Surrogate-model predictions.

ML-DFT (r2SCAN) gives a (100)-oriented surface of calcium magnesium oxide Ca₃MgO₄ in Pm3̄m an adsorption energy of H by r2SCAN of 0.94 eV.
ML-r²SCAN+rVV10 predicts that the Td-WTe₂–1L MoSSe (Se side down) interface has a unrelaxed work of separation of 0.26 J/m².
ML-r²SCAN+rVV10 predicts that a (112)-oriented surface of plutonium telluride PuTe₂ in P4/nmm has a work function of 4.59 eV.
ML-r²SCAN+rVV10 gives a (201)-oriented F₂HInLi₂S₂ surface in C222₁ a surface energy of 0.54 J/m².
ML-DFT (r2SCAN) predicts that a (311̄)-oriented surface of gallium aluminum phosphide GaAl₂P₃ in Cc has an ionization potential of 5.82 eV.
ML-DFT (r2SCAN) gives a (011̄)-oriented surface of indium aluminum vanadium oxide InAl₂V₃O₁₂ in P1̄ an ionization potential of 7.55 eV.
ML-DFT (r2SCAN) gives K₂H₃₀C₂₃S₄N₄O₈ in P1̄ (remark: without LO-TO splitting) a top optical phonon of 3487 cm⁻¹.
ML-r²SCAN+U gives the magnesium cobalt iron oxide Mg₃CoFe₈O₁₆ in I4̄2d a bulk modulus of 178 GPa.